Machine-learning estimates, not calculations

- CsCl-type YbPd(110) on a tetragonal InBi(001) substrate: estimated r²SCAN+rVV10 work of separation 1.48 J m-2
- pyrite-type PdSb₂(111) on a hexagonal Ta₂GaC(0001) substrate: estimated r²SCAN+rVV10 work of separation 3.23 J m-2
- tetragonal Pd₄Se(100) on a tetragonal NbAs(001) substrate: estimated r²SCAN+rVV10 work of separation 4.38 J m-2
- cubic AcH₂(111) on a monoclinic V₂O₅(001) substrate: estimated r²SCAN+rVV10 (remark: this method failed a lab check: work of separation) work of separation 3.96 J m-2
- tetragonal CuAu(110) on a tetragonal Ba₂SnO₄(001) substrate: estimated r²SCAN+rVV10 (remark: this method failed a lab check: work of separation) work of separation 0.78 J m-2
- trigonal HfTe₂(0001) on a cubic Na₂Se(111) substrate: estimated r²SCAN+rVV10 (remark: this method failed a lab check: work of separation) work of separation 0.26 J m-2
- Pnnm FeAs2(001) on Pnnm RuP2(010): estimated r²SCAN+rVV10 work of separation 2.82 J m-2
- fluorite-type PtIn₂(111) on a tetragonal PdHg(101) substrate: estimated r²SCAN+rVV10 work of separation 1.68 J m-2
- Fm-3m Th(110) on P42/nmc HfO2(100): estimated r²SCAN+rVV10 (remark: this method failed a lab check: work of separation) work of separation 2.41 J m-2
- face-centered cubic Th(111) on a cubic ThN(100) substrate: estimated r²SCAN+rVV10 work of separation 2.13 J m-2
- monoclinic NbSb₂(001) on a SiC(111)A (F4̄3m) substrate: estimated r²SCAN+rVV10 (remark: this method failed a lab check: work of separation) work of separation 3.51 J m-2
- bct In(110) on an α-Ga(111) substrate: estimated r²SCAN+rVV10 work of separation 1.16 J m-2
- cubic LiBr(110) on a HfO₂(010) (Pbca) substrate: estimated r²SCAN+rVV10 work of separation 1.32 J m-2
- hexagonal BaNiO₃(101̄0) on an orthorhombic CaTiO₃(001) substrate: estimated r²SCAN+rVV10 work of separation 0.7 J m-2
- rhombohedral PdCoO₂(011̄5) on a cubic ScAl₃(111) substrate: estimated r²SCAN+rVV10 work of separation 3.69 J m-2
- film of Cu₃Au(111) on matlockite-structured LaOCl(001): estimated r²SCAN+rVV10 (remark: this method failed a lab check: a work of adhesion's change between two substrates) work of separation 0.48 J m-2
- cubic LaRh₂(100) on a cubic TiN(100) substrate: estimated r²SCAN+rVV10 work of separation 2.07 J m-2
- rhombohedral Bi(011̄2) on a W5Si3-type V₅Si₃(100) substrate: estimated r²SCAN+rVV10 work of separation 2.87 J m-2
- Cr(110) on TiO2(101) (rutile structure): estimated r²SCAN+rVV10 (remark: this method failed a lab check: a work of adhesion's change between two substrates) work of separation 2.21 J m-2
- tetragonal Mo₅Si₃(110) on a cubic ScNiSb(110) substrate: estimated r²SCAN+rVV10 (remark: this method failed a lab check: work of separation) work of separation 2.84 J m-2
- film of Ce(111) on molybdenum disilicide-structured MoSi₂(001): estimated r²SCAN+rVV10 (remark: this method has passed no lab check, and failed one on pairs that react) work of separation 3.24 J m-2
- C49 HfGe₂(021) on a cubic Si(110) substrate: estimated r²SCAN+rVV10 (remark: this method failed a lab check: work of separation) work of separation 2.01 J m-2
- film of Sb(0001) on Ta-terminated 211 MAX-structured Ta₂AlC(0001): estimated r²SCAN+rVV10 (remark: this method has passed no lab check, and failed one on pairs that react) work of separation 1.98 J m-2
- simple cubic Po(100) on an orthorhombic AlInN₂(110) [wurtzite (10-10)] substrate: estimated r²SCAN+rVV10 (remark: this method failed a lab check: work of separation) work of separation 0.98 J m-2